Values estimated by a neural network for materials that may not exist (not first-principles results)

GaN covered by a-InNbO4 was studied in ML-r²SCAN with hybrid band edges (remark: a learned potential made the glass; this method failed a lab check), where its electron barrier equals 0.29 eV.
amorphous Si47W43Sn10 oxide was studied in ML-r²SCAN+rVV10 (remark: a learned potential made the glass), where its density equals 4.16 g/cm³.
Within ML-r²SCAN+rVV10, (ZnO)0.79(SnO2)0.14(SiO2)0.07 glass (remark: a learned potential made the glass) is found to have a formation energy of -1.73 eV/atom.
Within ML-GGA-PBEsol, MnTeSn (space group No. 216) is found to have a phonon-limited resistivity at 300 K of 63 μΩ cm.
Within ML-HSE06 + spin-orbit coupling, the junction between InAs1−xPx (x = 0.9375) and In0.75Al0.25As0.75P0.25 on InP(001) (remark: this method failed a lab check) is found to have a hole barrier from the first layer into the second of -0.21 eV.
Within ML-r²SCAN+rVV10, LaCa14B3Br7N11 (space group No. 166) (remark: without LO-TO splitting) is found to have a top optical phonon of 1576 cm-1.
Fe6Zn (space group No. 148) was studied in ML-LDA, where its energy of formation equals 0.07 eV/atom.
Nb52Se21S27 glass was studied in ML-r²SCAN (remark: a learned potential made the glass), where its static dielectric constant equals 18.7.
a VPd2/4H-SiC(0001) stack was studied in ML-r²SCAN, where its interface energy equals 1.10 J/m².
YCaO2Cl (space group No. 12) was studied in ML-r²SCAN, where its predicted band gap equals 4.77 eV.
the Ta(111)/WS2 monolayer junction was studied in ML-r²SCAN+rVV10, where its unrelaxed work of separation equals 1.60 J/m².
Within ML-HSE, a vacant Se site (VSe) in ordered Bi2Se0.5S2.5 (space group No. 12) (remark: further charges may be stable) is found to have a transition level above valence band (0/-1) of 0.97 eV.
amorphous Sc39Si24Ti25Ta12 oxide was studied in ML-r²SCAN (remark: a learned potential made the glass), where its formation energy equals -3.18 eV/atom.
GaZnRuCo (space group No. 216) was studied in ML-r²SCAN, where its shear modulus equals 74 GPa.
Within ML-r²SCAN+rVV10 on a learned potential's paths, Bi(i) migration in BiTeAt (space group No. 156) (path: the easiest) is found to have a migration barrier of 0.81 eV.
the junction between AlxGa1−xAs (x = 0.5) and GaAs1−xPx (x = 0.4375) on GaAs(001) was studied in ML-HSE06 + spin-orbit coupling (remark: this method failed a lab check), where its hole barrier from the first layer into the second equals -0.17 eV.